The numbers that follow are not calculations or measurements: all are machine-learned estimates of what the specified method would give. Some random noise has been added.

Entry for the sulfur interstitial neighboring a nickel substitutional in Si: estimated HSE06 binding energy Eb (neutral defects, positive means attraction) = 1.67 eV.
Turning to the P-Pt pair (PGe–PtGe) in quartz-type germanium dioxide, the estimated HSE06 binding energy (positive if they attract) (between neutral defects) amounts to 4.23 eV.
The entry for a Mn_Si-v_Si pair in diamond cubic Si records the estimated HSE06 complex binding energy for neutral pair from neutral constituents (positive means attraction) as 2.26 eV.
For Sb at a site normally held by Ge at the junction of Ca5Si3 (relaxed from COD 1525743) and Ge(001) (remark: an idealized interface), we find the estimated r²SCAN segregation energy per dopant atom to be about -1.6 eV.
The estimated r²SCAN value of the relaxed film-substrate work of separation for NiAl(110) deposited over N at 0.14 monolayer coverage on WSi2(001) (remark: not checked against measurements) is 2.0 J m-2.
If you need the binding energy of the added interstitial for a vacancy decorated with four Bi on adjacent substitutional sites in diamond cubic Si (Fd-3m) with one C atom in an interstitial position attached (remark: all defects neutral), estimated HSE06 gives 0.5 eV.
Applied to an Al–Hf defect pair (Al(La)–Hf(La)) in A-lanthanum sesquioxide, estimated HSE06 gives the E_b for neutral pair from neutral constituents (energy cost of separating the pair) as 0.8 eV.
Result for Te occupying one Si site at the Cu (fcc)/Si(001) interface (remark: an idealized interface), estimated r²SCAN level, segregation energy: -1.6 eV.
The estimated r2SCAN+rVV10 value of the interfacial work of separation (both surfaces relaxed, impurity retained by the one that binds it more strongly) for Cr(110) on rock salt-structured TaN(001) with a sheet density of 8.7e14 N atoms per cm² between them (remark: this method has passed no lab check, and failed one on pairs that react) is 3.1 J m-2.
Within the estimated r2SCAN+rVV10 approximation, the work of separation (relaxed, with the impurity staying on whichever surface gives the lower energy) for Ce(111) on ZrC(001) with N at 0.17 monolayer coverage between them (remark: this method has passed no lab check, and failed one on pairs that react) takes the value 2.5 J m-2.
Checked the estimated r2SCAN+rVV10 relaxed adhesion energy (work per area to split the interface, minimized over which surface keeps the impurity) for the Cr(110)/TiB(210) stack with Cl at 8.9 atoms per nm² between the layers (remark: this method has passed no lab check, and failed one on pairs that react) and got 0.7 J m-2.
For the interface segregation energy (referenced to the dopant inside the semiconductor, negative if the best interface site attracts it) for an extra vanadium atom between lattice sites at the interface between CuAl and SiGe(110) (remark: an idealized interface), the estimated r²SCAN value is about -2.48 eV.
Applied to C occupying one Si site at the interface that Si(110) forms with Au2Ga (relaxed from COD 1510410) (remark: an idealized interface), estimated r²SCAN gives the bulk-to-interface transfer energy (dopant energy at the best interface site minus that in the semiconductor) as -0.5 eV.
The entry for an interface holding 5.5 P atoms per square nanometre between Pd(111) and Ta2C(01-12) (remark: not checked against measurements) records the estimated r²SCAN work of separation (relaxed, with the impurity staying on whichever surface gives the lower energy) as 3.25 J m-2.
With the estimated r²SCAN functional, the solute segregation energy (energy with the dopant at its preferred interface site less that with it in the semiconductor) for an interstitial W atom at an interface site in the Mo/Ge(001) stack (remark: an idealized interface) works out to about -2.38 eV.
The estimated r2SCAN+rVV10 value of the relaxed adhesion energy (work per area to split the interface, minimized over which surface keeps the impurity) for Pd(001) on ZnO(10-10) with 13.1 B atoms per square nanometre between them (remark: this method failed a lab check: a work of adhesion's change between two substrates) is about 2.8 J m-2.
The value we adopt for the estimated r²SCAN impurity-modified work of separation of the interface between Cu(001) and α-cristobalite-structured SiO2(101) containing H impurities at 4.9e14 cm⁻² (remark: not checked against measurements) is 0.2 J m-2.
